Estimated by a model fitted to DFT

CdTe (cadmium telluride) in No. 216, Ti hopping between interstitial positions, zinc-blende, net charge 0 by ML-r2SCAN → migration barrier 0.89 eV
SiC (silicon carbide) in No. 186, Y hopping between interstitial positions, 4H, triply positive by ML-estimated r2SCAN → migration barrier 2.5 eV
SnO2 in P42/mnm, Mn migration by the interstitial mechanism, rutile, charge +4 by ML-r2SCAN → migration barrier 1 eV
ZnO in P63mc, Br migration by the vacancy mechanism, wurtzite, on O's site, paired with a vacancy of O, charge +3 by ML-estimated r2SCAN → migration barrier 1.59 eV
WSe2 in P63/mmc, Cu migration by the interstitial mechanism, bulk 2H, charge +1 by ML-estimated HSE06 → migration barrier 0.57 eV
CaF<sub>2</sub> (calcium fluoride) in No. 225, S hopping between interstitial positions, fluorite-type, doubly positive by ML-r2SCAN → migration barrier 1.35 eV
CoSi<sub>2</sub> (cobalt disilicide) in No. 225, vacancy-assisted diffusion of substitutional Bi on Si sites, fluorite-type by ML-r2SCAN → migration barrier 2.26 eV
GeO<sub>2</sub> (germanium dioxide) in No. 152, I hopping between interstitial positions, α-quartz, singly positive by estimated r2SCAN → migration barrier 0.86 eV
YF3 in Pnma, Ga migration by the interstitial mechanism, orthorhombic, charge +1 by ML-predicted HSE06 → migration barrier 1.2 eV
ZnTe (zinc telluride) in No. 216, vacancy-assisted diffusion of substitutional Se on Te sites, zinc-blende, doubly negative by ML-estimated r2SCAN → migration barrier 2.28 eV
C (carbon) in No. 227, vacancy-assisted diffusion of substitutional Se on C sites, diamond-cubic, singly positive by surrogate r2SCAN → migration barrier 8.9 eV
ZnS (zinc sulfide) in No. 216, Ti hopping between interstitial positions, zinc-blende, doubly positive by surrogate r2SCAN → migration barrier 1.24 eV
GaN (gallium nitride) in No. 186, vacancy-assisted diffusion of substitutional Ta on Ga sites, wurtzite, triply negative by surrogate HSE06 → migration barrier 2.58 eV
SiO<sub>2</sub> (silica) in No. 154, Cu hopping between interstitial positions, α-quartz, doubly positive by ML-estimated r2SCAN → migration barrier 0.13 eV